Surrogate-model predictions

{"compound": "orthorhombic NiSb₂(010)/hexagonal Ti₂AlC(0001) interface", "method": "ML-estimated r²SCAN+rVV10", "work of separation (WoS) [J m-2]": 3}
{"compound": "tetragonal WSi₂(001)/cubic TiRu(100) interface", "method": "ML-estimated r²SCAN+rVV10", "work of separation (WoS) [J m-2]": 6.1}
{"compound": "hexagonal TaB₂(0001)/monoclinic TaSb₂(10-1) interface", "method": "ML-estimated r²SCAN+rVV10", "work of separation (WoS) [J m-2]": 2.7}
{"compound": "hexagonal TiSe(10-10)/cubic Li₂AgSb(100) interface", "method": "ML-estimated r²SCAN+rVV10", "remark": "this method failed a lab check: work of separation", "work of separation (WoS) [J m-2]": 0.9}
{"compound": "rhombohedral Sb(0001)/rhombohedral Bi₃Se₄(0001) interface", "method": "ML-estimated r²SCAN+rVV10", "work of separation (WoS) [J m-2]": 0.4}
{"compound": "cubic KI(110)/cubic LiZnP(110) interface", "method": "ML-estimated r²SCAN+rVV10", "work of separation (WoS) [J m-2]": 0.4}
{"compound": "Fm-3m ZrN(100) on Cmcm NiB(111)", "method": "ML-estimated r²SCAN+rVV10", "work of separation (WoS) [J m-2]": 2.6}
{"compound": "cubic Pd(111)/hexagonal Sc₅Ge₃(0001) interface", "method": "ML-estimated r²SCAN+rVV10", "work of separation (WoS) [J m-2]": 4.3}
{"compound": "Pb(111) on VB(111) (CrB structure)", "method": "ML-estimated r²SCAN+rVV10", "remark": "this method has passed no lab check, and failed one on pairs that react", "interfacial cleavage energy [J m-2]": 1.7}
{"compound": "cubic CdTe(100)/cubic BaSnO₃(100) interface", "method": "ML-estimated r²SCAN+rVV10", "work of separation (WoS) [J m-2]": 0.9}
{"compound": "P-43m Cu3TaS4(100) on P42/nmc HfO2(001)", "method": "ML-estimated r²SCAN+rVV10", "work of separation (WoS) [J m-2]": 0.7}
{"compound": "rhombohedral PdCoO₂(0001)/hexagonal Re(10-11) interface", "method": "ML-estimated r²SCAN+rVV10", "work of separation (WoS) [J m-2]": 6.1}
{"compound": "Pnma TiB(210) on Fm-3m Na2Te(111)", "method": "ML-estimated r²SCAN+rVV10", "remark": "this method failed a lab check: work of separation", "work of separation (WoS) [J m-2]": 0.6}
{"compound": "cubic NiAl(110)/rhombohedral NaInSe₂(11-20) interface", "method": "ML-estimated r²SCAN+rVV10", "remark": "this method failed a lab check: work of separation", "work of separation (WoS) [J m-2]": 1.4}
{"compound": "Fe(110)/B-terminated MgB₂(0001) interface", "method": "ML-estimated r²SCAN+rVV10", "remark": "this method has passed no lab check, and failed one on pairs that react", "interfacial cleavage energy [J m-2]": 5.5}
{"compound": "Pnma PtGe(011) on Pm-3m HoHg(111)", "method": "ML-estimated r²SCAN+rVV10", "work of separation (WoS) [J m-2]": 2.8}
{"compound": "hexagonal VP(10-10)/monoclinic LaNbO₄(110) interface", "method": "ML-estimated r²SCAN+rVV10", "remark": "this method failed a lab check: work of separation", "work of separation (WoS) [J m-2]": 0.5}
{"compound": "monoclinic TaSb₂(10-1)/orthorhombic BaAg₂(011) interface", "method": "ML-estimated r²SCAN+rVV10", "work of separation (WoS) [J m-2]": 1.2}
{"compound": "monoclinic Pt₃Si(10-1)/cubic Rh(110) interface", "method": "ML-estimated r²SCAN+rVV10", "work of separation (WoS) [J m-2]": 4}
{"compound": "rhombohedral Bi₃Se₄(0001)/hexagonal CoSn(10-10) interface", "method": "ML-estimated r²SCAN+rVV10", "work of separation (WoS) [J m-2]": 1.5}
{"compound": "orthorhombic RbO(011)/orthorhombic FeP₂(001) interface", "method": "ML-estimated r²SCAN+rVV10", "work of separation (WoS) [J m-2]": 0.5}
{"compound": "orthorhombic CrB₄(101)/tetragonal Mo₂B(001) interface", "method": "ML-estimated r²SCAN+rVV10", "work of separation (WoS) [J m-2]": 4.8}
{"compound": "hexagonal LiPd(0001)/cubic Nb(111) interface", "method": "ML-estimated r²SCAN+rVV10", "work of separation (WoS) [J m-2]": 3.6}
{"compound": "monoclinic GdTaO₄(001)/cubic TlCl(100) interface", "method": "ML-estimated r²SCAN+rVV10", "work of separation (WoS) [J m-2]": 0.3}